Estimates, from a fitted model

For each compound: ML-estimated thermal conductivity [W/m·K]; ML-estimated bulk modulus [GPa]; ML-estimated volume per atom [Å³]; ML-estimated highest optical phonon frequency [cm⁻¹]
Cd3SnO, 12.4 62 20.0 232
Gd0.92Ga7.08O12, 4.38 189 10.85 764
Ir3Ba8Ge, 0.61 23.8 38.0 166
ZnSc2Te4, 1.52 43.3 29.0 246
GaGe7, 17.7 68 21.9 292
BaAl0.01Ga1.99GeS6, 0.94 42.3 23.4 445
Ag2SiSe3, 0.216 46.8 24.0 457
CeOAsSe2, 0.87 60 22.0 471
Al6Co21Sb2, 13.0 164 12.12 358
MgSiBr2, 2.22 22.0 26.4 454
BeAl1.98Cr0.02O4, 28.6 243 8.17 898
MnNi0.46Cu1.54Sb, 18.5 93 14.90 203
YSbSe2O, 1.65 60 22.2 457
BiIrHo [F-43m], 3.66 123 22.9 172
Sn3MnMg3LiAs7, 1.78 52 24.6 344
V3Sn2Te5, 1.63 46.7 24.7 252